Estimates for ideal, clean interfaces

{"formula": "Hf(0001)/Sb₂Te₃(0001) interface", "xc": "ML-r2SCAN+rVV10", "remark": "this method failed a lab check: work of separation", "work of separation [J/m^2]": 1.8}
{"formula": "CoSi₂(111) (fluorite type) covered by CuAu(101)", "xc": "ML-r2SCAN+rVV10", "remark": "this method has passed no lab check, and failed one on pairs that react", "work of separation [J/m^2]": 2.8}
{"formula": "Fm-3m Rh(111) on P6/mmm HfB2(10-11)", "xc": "ML-r2SCAN+rVV10", "work of separation [J/m^2]": 4.8}
{"formula": "TaC(100)/Ta₃AlC₂(0001) interface", "xc": "ML-r2SCAN+rVV10", "work of separation [J/m^2]": 4}
{"formula": "YFeO₃(100)/AlP(110) interface", "xc": "ML-r2SCAN+rVV10", "work of separation [J/m^2]": 2.2}
{"formula": "P4/mmm MnAl(001) on Fm-3m NbN(100)", "xc": "ML-r2SCAN+rVV10", "work of separation [J/m^2]": 2.9}
{"formula": "HfTe₃(001)/RuIn₃(101) interface", "xc": "ML-r2SCAN+rVV10", "remark": "this method failed a lab check: work of separation", "work of separation [J/m^2]": 1.1}
{"formula": "Ti₃Al(0001)/Si₂N₂O(100) interface", "xc": "ML-r2SCAN+rVV10", "remark": "this method failed a lab check: work of separation", "work of separation [J/m^2]": 3.8}
{"formula": "TaO₂(100)/MgB₉N(011̄5) interface", "xc": "ML-r2SCAN+rVV10", "remark": "this method failed a lab check: work of separation", "work of separation [J/m^2]": 1.6}
{"formula": "Ti₅Se₄(100)/YNi₂(110) interface", "xc": "ML-r2SCAN+rVV10", "work of separation [J/m^2]": 1.9}
{"formula": "P4/mmm MnIr(101) on Pm-3m Fe4N(100)", "xc": "ML-r2SCAN+rVV10", "work of separation [J/m^2]": 4.4}
{"formula": "MoC(101̄0)/TiPtGe(100) interface", "xc": "ML-r2SCAN+rVV10", "remark": "this method failed a lab check: work of separation", "work of separation [J/m^2]": 3.6}
{"formula": "TbHg(110)/Ag₃Sn(001) interface", "xc": "ML-r2SCAN+rVV10", "work of separation [J/m^2]": 1.8}
{"formula": "CoSi(110)/ErMg(110) interface", "xc": "ML-r2SCAN+rVV10", "work of separation [J/m^2]": 3.1}
{"formula": "P-6m2 TaN(10-11) on Pm-3m ScPt(110)", "xc": "ML-r2SCAN+rVV10", "work of separation [J/m^2]": 3.3}
{"formula": "ThIr₅(101̄0)/Au(100) interface", "xc": "ML-r2SCAN+rVV10", "work of separation [J/m^2]": 3.2}
{"formula": "P-6m2 MoP(0001) on Pm-3m Pd3Sn(111)", "xc": "ML-r2SCAN+rVV10", "work of separation [J/m^2]": 3.9}
{"formula": "Ag(111)/SrAg₅(112̄1) interface", "xc": "ML-r2SCAN+rVV10", "work of separation [J/m^2]": 1.9}
{"formula": "RuO₂(101)/FePd(101) interface", "xc": "ML-r2SCAN+rVV10", "work of separation [J/m^2]": 3.4}
{"formula": "Ba₂NF(011̄2)/ZnSe(111)A interface", "xc": "ML-r2SCAN+rVV10", "work of separation [J/m^2]": 0.6}
{"formula": "Pnma ZrPtGe(100) on R-3m NaHoS2(10-14)", "xc": "ML-r2SCAN+rVV10", "remark": "this method failed a lab check: work of separation", "work of separation [J/m^2]": 1.9}
{"formula": "P63/mmc TiSe(10-10) on Fm-3m Ir(100)", "xc": "ML-r2SCAN+rVV10", "work of separation [J/m^2]": 3.6}
{"formula": "Fm-3m Au(110) on Pm-3m ZrIr3(100)", "xc": "ML-r2SCAN+rVV10", "work of separation [J/m^2]": 3.8}
{"formula": "CuInS₂(101)/Ca₂SiO₄(100) interface", "xc": "ML-r2SCAN+rVV10", "work of separation [J/m^2]": 1}